Estimates from a network trained on simulations for materials that may not exist:

crystal; space group; system; theory; remark; trap level Et − Ev (0/1-) [eV]
Ge(SeO3)2; Pa-3; N_{O}; ML-DFT-HSE06; further charges may be stable; 2.6
BaBr2; Pnma; interstitial Br; ML-DFT-HSE06; further charges may be stable; 2.0
SrYF5; C2/c; Te_{F}; ML-DFT-HSE06; further charges may be stable; 4.9
cadmium tin phosphide; I-42d; Li_{Cd}; ML-DD-RSH-CAM; further charges may be stable; 0.0
Ca2TiSnGe2O10; P-1; N_{O}; ML-r2SCAN with HSE06 band edges; further charges may be stable; 2.0
aluminum oxide; R-3c; Co_{Al}; ML-DFT-r2SCAN; further charges may be stable; 3.6
Hg3BeS4; I-42m; Pt_{Hg}; ML-DFT-HSE06; further charges may be stable; 1.3
Ra3CaPtO6; P1; Pd_{Ra}; ML-r2SCAN with HSE06 band edges; further charges may be stable; 1.8
Mg2CdZn2Te5; I-4m2; Co_{Mg}; ML-DFT-HSE06; further charges may be stable; 1.8
zincblende magnesium telluride; -; V_{Mg}; ML-DFT-HSE06; further charges may be stable; 1.2
Mg3Al2Si3O12 garnet; -; Li_{Mg}; ML-DFT-HSE06; further charges may be stable; 0.8
BaAl2(P2O7)2; P-1; In_{Al}; ML-DFT-HSE06; further charges may be stable; 6.1
SbAsO3; P21/c; Ni on As's site; ML-DFT-HSE06; further charges may be stable; 1.2
Ca3AlP3; Pnma; Si_{P}; ML-r2SCAN with HSE06 band edges; further charges may be stable; 0.7
Ba2BS6; P21/c; B_{S}; ML-r2SCAN with HSE06 band edges; further charges may be stable; 1.9
polar orthorhombic zirconium dioxide; -; Sr_{Zr}; ML-r2SCAN with HSE06 band edges; further charges may be stable; 0.8